ML-estimated volume per atom [hexagonal Br3Gd3O6W (space group P6_3/m)] = 16.3 Å^3